Surrogate-model predictions for possibly hypothetical materials

[ML-HSE] amorphous Y57S22Mg21 oxide (remark: a learned potential made the glass): predicted gap with tail states = 5.3 eV
[ML-HSE] amorphous Ga–Se (44 at.% Ga and 56 at.% Se) (remark: a learned potential made the glass): predicted gap without tail states = 2.6 eV
[ML-r2SCAN+D3] amorphous Ga–Te (13 at.% Ga and 87 at.% Te) (remark: a learned potential made the glass): predicted gap without tail states = 0.9 eV
[ML-HSE] amorphous SiLaYON (25.5 at.% Si, 7.7 at.% La, 5.4 at.% Y, 42.3 at.% O and 19 at.% N) (remark: a learned potential made the glass): predicted gap with tail states = 4.5 eV
[ML-r²SCAN] amorphous silicon lanthanum oxide (La/(Si+La) = 0.15) (remark: a learned potential made the glass): predicted gap with tail states = 4.6 eV
[ML-HSE] amorphous Si–Te–S (21 at.% Si, 9 at.% Te and 70 at.% S) (remark: a learned potential made the glass): predicted gap without tail states = 2.8 eV
[ML-r²SCAN] amorphous tantalum aluminum silicon oxide (Al/(Ta+Al+Si) = 0.32, Si/(Ta+Al+Si) = 0.21) (remark: a learned potential made the glass): predicted gap with tail states = 3.7 eV
[ML-HSE] amorphous silicon yttrium tantalum oxide (Y/(Si+Y+Ta) = 0.3, Ta/(Si+Y+Ta) = 0.17) (remark: a learned potential made the glass): predicted gap with tail states = 5.3 eV
[ML-HSE] amorphous silicon tantalum aluminum oxide (Ta/(Si+Ta+Al) = 0.2, Al/(Si+Ta+Al) = 0.04) (remark: a learned potential made the glass): predicted gap with tail states = 5.2 eV
[ML-r2SCAN+D3] amorphous Ga–Se–S (20 at.% Ga, 43 at.% Se and 37 at.% S) (remark: a learned potential made the glass): predicted gap without tail states = 1.3 eV
[ML-HSE] amorphous As23Si14Se33Te30 (remark: a learned potential made the glass): predicted gap without tail states = 1.9 eV
[ML-r2SCAN+D3] amorphous Ge38S52Ga10 (remark: a learned potential made the glass): predicted gap without tail states = 1.9 eV
[ML-r²SCAN] amorphous Si58Al37Sr5 oxide (remark: a learned potential made the glass): predicted gap with tail states = 4.6 eV
[ML-r²SCAN] amorphous Ti38Si36Mg26 oxynitride with 21% N (remark: a learned potential made the glass): predicted gap with tail states = 2.3 eV
[ML-r2SCAN+D3] amorphous Ga–Si–S (29 at.% Ga, 10 at.% Si and 61 at.% S) (remark: a learned potential made the glass): predicted gap without tail states = 2.5 eV
[ML-HSE] amorphous SiScLaON (20.7 at.% Si, 14.5 at.% Sc, 3.9 at.% La, 44.4 at.% O and 16.4 at.% N) (remark: a learned potential made the glass): predicted gap with tail states = 4.3 eV
[ML-r2SCAN+D3] amorphous Ge–Si–Se (27 at.% Ge, 9 at.% Si and 64 at.% Se) (remark: a learned potential made the glass): predicted gap without tail states = 1.7 eV
[ML-HSE] amorphous Sb74Sr12La8Ti6 oxide (remark: a learned potential made the glass): predicted gap with tail states = 3.8 eV
[ML-HSE] amorphous Sb51Al25Mg24 oxide (remark: a learned potential made the glass): predicted gap with tail states = 3.9 eV
[ML-HSE] amorphous SiTaYON (22.3 at.% Si, 8.8 at.% Ta, 5.5 at.% Y, 40.6 at.% O and 22.8 at.% N) (remark: a learned potential made the glass): predicted gap with tail states = 3.6 eV
[ML-r²SCAN] amorphous magnesium yttrium oxide (Y/(Mg+Y) = 0.13) (remark: a learned potential made the glass): predicted gap with tail states = 3.4 eV
[ML-HSE] amorphous TaSiAlON (14.2 at.% Ta, 11.8 at.% Si, 8.6 at.% Al, 52.3 at.% O and 13.1 at.% N) (remark: a learned potential made the glass): predicted gap with tail states = 3.7 eV
[ML-HSE] amorphous As21Sb23Si3Te53 (remark: a learned potential made the glass): predicted gap without tail states = 1.3 eV
[ML-r²SCAN] amorphous magnesium tungsten aluminum oxide (W/(Mg+W+Al) = 0.2, Al/(Mg+W+Al) = 0.05) (remark: a learned potential made the glass): predicted gap with tail states = 3.4 eV
[ML-r2SCAN+D3] amorphous Ga–As–Te–S (14 at.% Ga, 22 at.% As, 44 at.% Te and 20 at.% S) (remark: a learned potential made the glass): predicted gap without tail states = 1.1 eV
[ML-r²SCAN] amorphous Ge55Al37Ta8 oxide (remark: a learned potential made the glass): predicted gap with tail states = 3.7 eV
[ML-HSE] amorphous silicon strontium magnesium oxide (Sr/(Si+Sr+Mg) = 0.4, Mg/(Si+Sr+Mg) = 0.11) (remark: a learned potential made the glass): predicted gap with tail states = 5.3 eV
[ML-r2SCAN+D3] amorphous As–Te–Se (81 at.% As, 3 at.% Te and 16 at.% Se) (remark: a learned potential made the glass): predicted gap without tail states = 1.3 eV
[ML-r2SCAN+D3] amorphous Ge–Si–As–Se–S (24 at.% Ge, 19 at.% Si, 4 at.% As, 29 at.% Se and 24 at.% S) (remark: a learned potential made the glass): predicted gap without tail states = 1.9 eV
[ML-r²SCAN] amorphous silicon scandium titanium oxide (Sc/(Si+Sc+Ti) = 0.09, Ti/(Si+Sc+Ti) = 0.07) (remark: a learned potential made the glass): predicted gap with tail states = 3.8 eV
[ML-HSE] amorphous gallium scandium magnesium oxide (Sc/(Ga+Sc+Mg) = 0.31, Mg/(Ga+Sc+Mg) = 0.14) (remark: a learned potential made the glass): predicted gap with tail states = 4.5 eV
[ML-r²SCAN] amorphous scandium titanium silicon oxide (Ti/(Sc+Ti+Si) = 0.29, Si/(Sc+Ti+Si) = 0.21) (remark: a learned potential made the glass): predicted gap with tail states = 3.3 eV